Neural-network predictions for materials that may not exist (not first-principles results)

- BiPdSr2Ge (P2_1/m, no. 11): ML-r2SCAN+rVV10 cohesive energy with SOC 3.62 eV per atom